# Approximate values from a learned model for materials that may not exist

formula  space group  case  functional  remark  result
Pb2MgI6  C2/m  -  ML-r²SCAN+rVV10  -  effective mass (holes) 1.19 m₀
VGe2/Si (001) interface  -  -  ML-r2SCAN  -  interfacial energy γ 1.10 J/m2
BiCu2O3 (001)  I4/mmm  -  ML-RPBE  -  nitrogen adsorption energy calculated with the RPBE functional 2.15 eV
HgZnS2 (102)  I-42d  -  ML-r²SCAN+rVV10  -  γ_surf 0.52 J/m2
Bi2Se3O10 (110) [C2/c] contacted by C (0001) [P63/mmc]  -  -  ML-r²SCAN+rVV10 with HSE06 band edges  this method failed a lab check  ΦBn 1.13 eV
Sr4MnSb4 (001)  P42/nmc  -  ML-r2SCAN  -  work function Φ 3.52 eV
Rb2Cu3ZrF12  R-3m  -  ML-HSE06  -  predicted band gap Eg 4.83 eV
Sr12MnCo3O20  P3m1  -  ML-r²SCAN+U  -  predicted band gap Eg 0.87 eV
YOF  P21/c  O on the F site (OF)  ML-HSE06  further charges may be stable  (-1/0) acceptor level above the valence band 1.25 eV
SrMnMo2O8  C2/m  -  ML-r²SCAN+U  without LO-TO splitting  top zone-centre optical mode 947 cm-1
Cd2OSe  I-42d  Cd_i migration, ion charge: 2, path: the easiest  ML-r²SCAN on a learned potential's paths  -  barrier height for migration 0.29 eV
TiS2  R-3m  interstitial Zn  an ML model of the study of a defect (r²SCAN+rVV10, against HSE06's band edges)  further charges may be stable  mid-gap defect formation energy in the most favourable chemical-potential limit 0.62 eV
Hg0.25Cd0.75Se/InP on InP(001)  -  -  ML-HSE06+SOC  this method failed a lab check  VBM of Hg0.25Cd0.75Se relative to InP -0.02 eV
amorphous Lu19.4Zr9.9Hf7.3O63.4  -  -  ML-r²SCAN with HSE06's shift  a learned potential made the glass; this method failed a lab check  predicted Tauc-plot optical bandgap 5.30 eV
Ti2IrAgGa2  P-6m2  -  ML-r2SCAN  -  formation energy from the elements -0.50 eV per atom
NiSi2 (110)/1L-α-In2Se3 (octahedral In down)  -  -  ML-r²SCAN+rVV10 with HSE06 band edges  this method failed a lab check  ΦBn -0.37 eV